Estimated by a model fitted to DFT

Within ML-HSE06, B in place of one Ge atom paired with a Zn_Ge substitution in germanium is found to have a binding energy of the neutral pair of -0.6 eV.
A single Sc atom replacing Hf immediately neighbouring Zn at a site normally held by Hf in Hf0.5Zr0.5O2 in hafnia's polar orthorhombic form, with Hf and Zr in alternate (001) planes was studied in estimated HSE06, where its stabilization energy of the pair in Sc_Hf(-1) + Zn_Hf(0) → Sc_Hf–Zn_Hf(-1) equals 0.54 eV.
Within ML-r2SCAN, the Zn_Ag–V_Ag complex in Ag [Fm-3m] (fcc) is found to have a migration barrier of 0.59 eV.
The Sb_Si-Se_Si pair in c-Si was studied in ML-HSE06, where its complex binding energy with E_F at the valence band's top equals -0.77 eV.
The N_O-Ta_Y pair in bixbyite Y2O3 was studied in surrogate HSE06, where its pair binding energy at total charge -1 equals 0.62 eV.
Nb on Hf's site next to Ta on Hf's site in polar orthorhombic HfO2 was studied in estimated HSE06 (remark: shallow levels aren't counted), where its -1/-2 transition level relative to the CBM (downward) equals 0.84 eV.
The Ga_B-Zn_B pair in BN [F-43m] was studied in surrogate HSE06 (remark: shallow levels aren't counted), where its thermodynamic +1/0 level above the valence band equals 0.21 eV.
Sc occupying one Ga site immediately neighbouring Ca at a site normally held by Ga in beta-Ga2O3 was studied in ML-predicted HSE06, where its binding energy for E_F pinned at the host's own trapped hole's level equals 0.15 eV.
The first-neighbour pair formed by the S-on-O substitution and one Te atom in place of a host O atom in wurtzite BeO [P63mc] was studied in surrogate HSE06, where its binding energy when E_F lies at the conduction band's bottom equals 0.33 eV.
Within surrogate HSE06, a vacant germanium site paired with a beryllium atom at an interstitial site in quartz-type GeO2 is found to have a binding energy of the pair in charge state +2 of 1.21 eV.
A complex of an extra As atom between lattice sites and substitutional S on the As site at nearest-neighbour separation in zinc-blende GaAs was studied in estimated HSE06 (remark: shallow levels aren't counted), where its E(+1/0) − E_VBM equals 0.3 eV.
Within estimated HSE06, mobile interstitial N in the -3 charge state in MgO [Fm-3m] (rock-salt) is found to have a migration enthalpy of 1.98 eV.